Formula  Symmetry  Case  Theory  Remark  Result
film of P-31m PbSb2O6 (10-11) on P-3m1 CaZn2P2 (0001)  -  -  ML-r2SCAN+rVV10  this method failed a lab check  work of interfacial separation 0.96 J m-2
ditantalum silicide (Ta2Si)  I4/mcm  (103) surface  ML-DFT-LDA  -  work function 4.42 eV